Surrogate-model predictions

ML-r2SCAN+rVV10 predicts that Cmcm YSi(111) on Fm-3m Rh(100) has a work of separation of 4.21 J/m².
ML-r2SCAN+rVV10 predicts that NiAl(111) on top of VB2(10-12) has a work of separation of 3.97 J/m².
ML-r2SCAN+rVV10 gives hexagonal NbN(10-12) on top of InF3(01-12) (remark: this method failed a lab check: work of separation) a work of separation of 2.67 J/m².
ML-r2SCAN+rVV10 gives Ti(0001) on top of Ti3Ge(110) a work of separation of 3.83 J/m².
ML-r2SCAN+rVV10 predicts that Cu(100) on top of LaCu2(10-10) has a work of separation of 2.93 J/m².
ML-r2SCAN+rVV10 gives ZrNi3(0001) on top of WSi2(110) a work of separation of 4.4 J/m².
ML-r2SCAN+rVV10 gives ZrW2(100) on top of Al(110) a work of separation of 4.44 J/m².
ML-r2SCAN+rVV10 predicts that In(101) on top of Ba2ZrO4(110) (remark: this method failed a lab check: work of separation) has a work of separation of 0.72 J/m².
ML-r2SCAN+rVV10 predicts that Cmc21 K2S3(110) on P-62m CaAgAs(0001) has a work of separation of 0.77 J/m².
ML-r2SCAN+rVV10 gives R-3m MoB2(10-11) on I41/amd ZrSiO4(110) (remark: this method failed a lab check: work of separation) a work of separation of 1.67 J/m².
ML-r2SCAN+rVV10 gives Pn-3m Cu2O(110) on R-3m B6P(10-11) a work of separation of 1.85 J/m².
ML-r2SCAN+rVV10 predicts that InBi(001) on top of SrRuO3(010) has a work of separation of 0.8 J/m².
ML-r2SCAN+rVV10 gives Rb2HgO2(110) on top of AuBr(001) a work of separation of 0.23 J/m².
ML-r2SCAN+rVV10 gives P-62m SrP(10-10) on Fddd Sc2Te3(001) a work of separation of 0.94 J/m².
ML-r2SCAN+rVV10 gives Nb5N6(0001) on top of Ru(10-10) a work of separation of 2.9 J/m².
ML-r2SCAN+rVV10 gives CoAl(110) on top of NbAu2(10-10) a work of separation of 4.12 J/m².